Approximate values from a learned model (not first-principles results).

With ML-r2SCAN+rVV10 and r2SCAN, we obtain for Lu7Mg2Tl7Cd3Se19 (P1) a hole Fröhlich coupling constant of 1.82.
With ML-r2SCAN+rVV10 and r2SCAN, we obtain for LaSbS3 (P21/m) a polaronic electron mass of 0.69 m₀.